formula, symmetry, system, method, remark, result
Tm3AgSnS7, P63, Sn on Tm's site, ML-r2SCAN with HSE06 band edges, further charges may be stable; 4f levels left out, (+/0) donor level above the valence band 0.67 eV
Al2SeF4, Fmmm, -, ML-r²SCAN, -, incompressibility 91 GPa
"orthorhombic CdP2(100) with an orthorhombic IrGe(011) overlayer, fit 2", -, -, ML-r2SCAN+rVV10 with HSE06 band edges, this method failed a lab check, Ec − EF at the interface 1.13 eV
ScMn2Pt3, C2/m, -, ML-r²SCAN, -, incompressibility 161 GPa